Estimates, from a fitted model

For each compound: ML-estimated band-gap energy [electron volts]; ML-estimated thermal conductivity [W m⁻¹ K⁻¹]; ML-estimated optical dielectric constant; ML-estimated Debye temperature [kelvins]
Bi₂.₇₆La₁.₂₄Ti₃O₁₂: 3.58, 1.12, 6.0, 384
Bi₂Mo₄PdO₁₂: 0.81, 3.14, 7.5, 375
BTl₀.₉Na₀.₁Se₂: 1.93, 0.74, 7.1, 155
Na₂ZnGe₂N₄: 2.84, 5.4, 4.33, 480
Dy₀.₄₉Y₀.₅₁PO₄: 8.03, 6.4, 3.08, 514
Li₂In₂GeS₅.₈O₀.₂: 3.42, 2.37, 4.76, 270
In₂FeSe₀.₂S₃.₈: 1.39, 2.08, 6.9, 257
cupric iodide: 1.48, 1.48, 6.9, 134
In0.95Ga0.05Ag1.75Sb5.75Se11: 0.96, 0.54, 14.3, 171
CsPbBr₀.₅₁Cl₂.₄₉: 2.84, 0.383, 3.75, 143
Rb₄BiAs₃Se₇: 1.08, 0.435, 6.5, 151
K₂In₂.₂₅Ga₀.₇₅AgSe₆: 1.88, 0.54, 5.2, 172
GaSnAsSe: 0.74, 4.21, 10.7, 219
CaSc2P2O9: 5.91, 3.65, 3.18, 613
Sm(InTe₂)₃: 0.67, 0.54, 10.7, 168
In0.9Ga0.1P: 1.48, 16.4, 9.3, 312